2L-Ga2SeTe
functional: ML-r2SCAN+rVV10
remark: this method failed a lab check
work of separation: 0.242 J/m²

rhombohedral Ga7Te10 (01-12) covered by cubic CuBr (110)
functional: ML-r2SCAN+rVV10 with HSE06 band edges
valence offset (film less substrate): -0.27 eV

GaO (Amm2, no. 38)
functional: ML-r²SCAN
bulk modulus: 79 GPa

2L-V3SBr7
functional: ML-r2SCAN+rVV10
remark: this method failed a lab check
work of separation: 0.224 J/m²

amorphous Si0.62Te0.38
functional: ML-r2SCAN+rVV10
remark: a learned potential made the glass
density: 3.81 g/cm³

Sr(IO3)2 (P21, no. 4), (001)-oriented surface, from the bulk band edges
functional: ML-r²SCAN
ionization energy: 7.00 eV

Pt2IrAl (P42/mmc, no. 131)
functional: ML-r²SCAN
estimated band gap: 0.00 eV

Al0.625Ga0.375As/In0.5625Al0.4375P on AlAs(001)
functional: ML-HSE06 + spin-orbit coupling
remark: this method failed a lab check
electron barrier from the first layer into the second: -0.12 eV

D019 Ti3Al (0001)/hexagonal K3P (10-10)
functional: ML-r2SCAN+rVV10
remark: this method failed a lab check
work of separation: 1.06 J/m²

Rb4Ca3Br10 (I4/mmm), neutral Ca vacancy, Ca-rich
functional: ML-r2SCAN+rVV10
defect formation energy: 9.44 eV

Hf3Mn2Ga6 (Pmmn, no. 59)
functional: ML-r²SCAN
plasma frequency: 2.13 eV

Tl(0001) on LaAlO3(10−14) (rhombohedral perovskite structure)
functional: ML-r2SCAN+rVV10
remark: this method failed a lab check
work of separation: 0.54 J/m²

Sr2Mn2CrGeO10 (Pc, no. 7)
functional: ML-r2SCAN+U+rVV10
estimated band gap: 0.95 eV

amorphous Ti0.44La0.41Si0.15O1.79
functional: ML-r2SCAN with HSE06's shift
remark: a learned potential made the glass; this method failed a lab check
estimated Tauc gap: 4.50 eV

amorphous Se0.49Te0.21Ga0.17Ge0.13
functional: ML-r2SCAN+D3
remark: a learned potential made the glass
formation energy: -0.26 eV/atom

VMnNi2 (P4/mmm)
functional: ML-r²SCAN
estimated band gap: 0.00 eV